Machine-learning estimates for real and hypothetical materials (not calculations):

At the ML-r2SCAN+rVV10 with HSE06 band edges level, cubic LaB6(111) deposited on tetragonal TeO2(100) (remark: this method failed a lab check) shows a hole barrier of 2.6 eV.